Learned estimates of DFT results for known or invented materials (not simulated directly):

1. orthorhombic Ga₃TiCa₃Ba₃ (Amm2, no. 38): ML-DFT-r2SCAN interband ε2 (3 eV) 7.24
2. tetragonal BiNiRh₂ (I4/mmm, no. 139): ML-DFT-r2SCAN interband ε2 (3 eV) 14.3